Learned estimates of DFT results for real and hypothetical materials (not first-principles results).

orthorhombic La2Be6Al2SiO13 (Pnc2), (102) slab; an ML model of the study of adsorption in HSE06+D4 (starting from r2SCAN's structures); energy of adsorption of H2O from the D4-corrected HSE06 hybrid functional -1.43 eV
monolayer MoSSe (Se side down) in contact with VSe2; ML-r2SCAN+rVV10; work per unit area to rigidly separate the interface 0.32 J m⁻²
trigonal Ba3CaSb2O9 (P-3m1); ML-r²SCAN; effective mass of electrons 0.32 m_e
ZnSe(110) contacted by VRh3; ML-r2SCAN with HSE06 band edges (remark: this method failed a lab check); n-type barrier height 0.86 eV
tetragonal Ba2Ge7O16 (P-4b2), Ba vacancy hopping, ion charge: 2, path: the easiest; ML-HSE06 on a learned potential's paths; activation energy for migration 1.23 eV
a-In0.72Zn0.21W0.07O1.5; ML-r2SCAN+rVV10 (remark: a learned potential made the glass); energy of formation -1.79 eV per atom
monoclinic Cs3TiTe3 (C2/m); ML-r2SCAN+rVV10 (remark: without LO-TO splitting); ω_max(Γ) 255 cm-1
Bi(0001)/Al-terminated Nb2AlC(0001) (211 MAX structure) stack; ML-r2SCAN+rVV10 (remark: this method failed a lab check); ideal work of separation 1.03 J m⁻²
trigonal CaNiTeO6 (P312); ML-r²SCAN; bulk modulus B 120 GPa
tetragonal FrNa2TaSe4 (I-42m); ML-r2SCAN+rVV10; bulk modulus B 20.0 GPa
tetragonal K4NbO4 (P-42_1c), neutral O vacancy, under oxygen-rich conditions; ML-r²SCAN; defect formation enthalpy ΔH_f 5.89 eV
orthorhombic Pr2HfNi6O11 (Pnnm); ML-r2SCAN, quasi-harmonic to first order; r2SCAN-calculated average linear thermal expansivity at room temperature 8.9 ppm/°C
InAs (F-43m), Mo on As's site; ML-HSE06 (remark: further charges may be stable); (+/0) thermodynamic transition level above the valence band edge 0.18 eV
LaGaO3/KTa0.25Nb0.75O3 grown on BaTiO3(001); an ML model of a dielectric-dependent hybrid + SOC (remark: this method failed a lab check); E_c(KTa0.25Nb0.75O3) - E_c(LaGaO3) -2.38 eV
Cu3Au(111)/AlN(11−20) (wurtzite structure) stack; ML-r2SCAN+rVV10 (remark: this method failed a lab check); ideal work of separation 1.70 J m⁻²
orthorhombic TaPt2 (Cmcm), Pt/Ta site exchange, charge: 0; ML-r²SCAN; formation energy of a pair of neighbouring anti-site defects 2.67 eV
orthorhombic PdHfTe2 (Pmna); ML-r2SCAN+rVV10; bulk modulus B 34.9 GPa
monoclinic Si7Sn3Sb2Se18S5 (P2_1/c); ML-r2SCAN+rVV10; effective hole mass 2.97 m_e
3C-SiC(001) contacted by PtSn4; ML-r²SCAN; interfacial energy 1.43 J m⁻²
PbPa2O6 (P-31m), (10-10) surface; ML-r2SCAN+rVV10; IP 5.81 eV
GeRuZnH2 (P63/mmc), (10-10) surface; ML-r²SCAN; surface energy σ 0.75 J m⁻²
orthorhombic Zr6ZnAu2 (Fmmm), (100) slab; ML-r²SCAN; electron work function 3.75 eV
triclinic PbTa4O11 (P-1); ML-r2SCANh; electronic contribution to the dielectric constant 4.88
AgCu7In8S16 (I-4); ML-HSE06; predicted electronic band gap 1.17 eV
hexagonal BaPdAl (P-6m2), (11-22) slab; ML-r²SCAN; electron work function 2.80 eV
fluorine in tantalum at 500 K; ML-r²SCAN; grain-boundary segregation free energy ΔG_seg -1.46 eV
a-SiO2/a-HfO2 heterostructure with a ternary oxide interlayer of 75 cation% Al and 25 cation% In; ML-r²SCAN (remark: a learned potential made the glass; this method failed a lab check; the HfO2 is largely crystalline); gate threshold voltage shift 0.093 V
tetragonal Sc5MgCu4 (P4/m), (130) slab; ML-r²SCAN; surface energy σ 1.41 J m⁻²
monoclinic MnSn9O20 (C2/m); ML-r²SCAN; static k value 12.8
monoclinic KGa5Te8 (P2), (102) slab, from the bulk band edges; ML-r²SCAN; IP 5.11 eV
hexagonal gallium phosphite (Ga2(HPO3)3) (P6_3/m), neutral O vacancy, under oxygen-rich conditions; ML-r²SCAN; defect formation enthalpy ΔH_f 4.19 eV
AuCu on c-BN(110); ML-r2SCAN with HSE06 band edges (remark: this method failed a lab check); n-type barrier height 2.52 eV